Estimates for ideal, clean interfaces

| compound | method | remark | result |
|---|---|---|---|
| tantalum nitride (11-20) (P-62m)/tetragonal Y2BiO2 (103) interface | ML-predicted r2SCAN+rVV10 | - | work of interfacial separation 1.62 J m⁻² |
| Immm K2PtS2(011) on P212121 BaGeO3(001) | ML-predicted r2SCAN+rVV10 | - | work of interfacial separation 0.69 J m⁻² |
| CsCl-type YbIn (110)/cubic calcium sulfide (100) interface | ML-predicted r2SCAN+rVV10 | this method failed a lab check: work of separation | work of interfacial separation 0.73 J m⁻² |
| tetragonal hafnium oxide (100)/trigonal MgAl2C2 (0001) interface | ML-predicted r2SCAN+rVV10 | - | work of interfacial separation 1.43 J m⁻² |
| osmium (0001) on top of tungsten disilicide (110) | ML-predicted r2SCAN+rVV10 | this method has passed no lab check, and failed one on pairs that react | work of separation (WoS) 4.88 J m⁻² |
| L10 platinum manganese (101)/cubic calcium (110) interface | ML-predicted r2SCAN+rVV10 | - | work of interfacial separation 2.23 J m⁻² |
| monoclinic Hf2Te (001)/hexagonal lanthanum (0001) interface | ML-predicted r2SCAN+rVV10 | - | work of interfacial separation 1.63 J m⁻² |
| rhombohedral diyttrium carbide (0001)/FeB-type zirconium monogermanide (110) interface | ML-predicted r2SCAN+rVV10 | - | work of interfacial separation 2.09 J m⁻² |
| P63/mmc C(0001) on Cmcm SrSn(010) | ML-predicted r2SCAN+rVV10 | - | work of interfacial separation 0.53 J m⁻² |
| tetragonal ditungsten boride (001)/rock-salt lithium fluoride (100) interface | ML-predicted r2SCAN+rVV10 | this method failed a lab check: work of separation | work of interfacial separation 0.68 J m⁻² |
| lanthanum (111) on top of osmium dioxide (110) | ML-predicted r2SCAN+rVV10 | this method has passed no lab check, and failed one on pairs that react | work of separation (WoS) 4.44 J m⁻² |
| Fm-3m NaI(100) on Ia-3 Sc2O3(100) | ML-predicted r2SCAN+rVV10 | - | work of interfacial separation 0.6 J m⁻² |
| C2/m Ni3Sn4(001) on P4/mmm TaRu(110) | ML-predicted r2SCAN+rVV10 | - | work of interfacial separation 3.33 J m⁻² |
| platinum (001) on top of tantalum monoboride (111) | ML-predicted r2SCAN+rVV10 | this method has passed no lab check, and failed one on pairs that react | work of separation (WoS) 5.57 J m⁻² |
| I41/a BaAu2O4(110) on Pnma Ca2Sn(100) | ML-predicted r2SCAN+rVV10 | - | work of interfacial separation 3.11 J m⁻² |
| titanium nitride (001) on top of lanthanum scandate (010) | ML-predicted r2SCAN+rVV10 | this method failed a lab check: a work of adhesion's change between two substrates | work of separation (WoS) 1.59 J m⁻² |
| rhombohedral bismuth (01-12)/cubic antiperovskite Ca3PN (110) interface | ML-predicted r2SCAN+rVV10 | this method failed a lab check: work of separation | work of interfacial separation 0.7 J m⁻² |
| ruthenium aluminide (110) on top of zirconium silicate (101) | ML-predicted r2SCAN+rVV10 | this method failed a lab check: a work of adhesion's change between two substrates | work of separation (WoS) 1.36 J m⁻² |
| hcp osmium (0001)/tetragonal Ir3Si (001) interface | ML-predicted r2SCAN+rVV10 | - | work of interfacial separation 5.74 J m⁻² |
| orthorhombic niobium monoboride (001)/tetragonal magnesium fluoride (110) interface | ML-predicted r2SCAN+rVV10 | this method failed a lab check: work of separation | work of interfacial separation 0.76 J m⁻² |
| Fm-3m Cu(100) on I4/mcm KInTe2(110) | ML-predicted r2SCAN+rVV10 | this method failed a lab check: work of separation | work of interfacial separation 1.37 J m⁻² |
| P-4m2 HgCdTe2(112) [zincblende (110)] on R-3m CaCN2(01-12) | ML-predicted r2SCAN+rVV10 | - | work of interfacial separation 0.33 J m⁻² |
| trigonal Ni2In3 (10-10)/trigonal BaMg2As2 (0001) interface | ML-predicted r2SCAN+rVV10 | this method failed a lab check: work of separation | work of interfacial separation 1.36 J m⁻² |
| sodium (110) on top of barium oxide (110) | ML-predicted r2SCAN+rVV10 | this method failed a lab check: a work of adhesion's change between two substrates | work of separation (WoS) 0.61 J m⁻² |
| cobalt (0001) on top of tantalum carbide (110) | ML-predicted r2SCAN+rVV10 | this method has passed no lab check, and failed one on pairs that react | work of separation (WoS) 4.5 J m⁻² |
| cubic K2Pt (110)/cubic magnesium germanide (110) interface | ML-predicted r2SCAN+rVV10 | - | work of interfacial separation 1.03 J m⁻² |
| monoclinic cobalt monogermanide (110)/hexagonal zirconium diboride (10-11) interface | ML-predicted r2SCAN+rVV10 | - | work of interfacial separation 3.73 J m⁻² |
| tetragonal cobalt distannide (110)/hexagonal titanium diboride (0001) interface | ML-predicted r2SCAN+rVV10 | - | work of interfacial separation 3.74 J m⁻² |
| antifluorite diiridium phosphide (110)/hexagonal lithium peroxide (11-20) interface | ML-predicted r2SCAN+rVV10 | this method failed a lab check: work of separation | work of interfacial separation 2.62 J m⁻² |
| hexagonal Zr3Al3C5 (0001)/cubic rubidium bromide (100) interface | ML-predicted r2SCAN+rVV10 | this method failed a lab check: work of separation | work of interfacial separation 0.36 J m⁻² |
| vanadium (110) on top of niobium disilicide (0001) | ML-predicted r2SCAN+rVV10 | this method has passed no lab check, and failed one on pairs that react | work of separation (WoS) 5.23 J m⁻² |
| Fm-3m TbAs(100) on Fd-3m ZnRh2O4(100) | ML-predicted r2SCAN+rVV10 | this method failed a lab check: work of separation | work of interfacial separation 3.01 J m⁻² |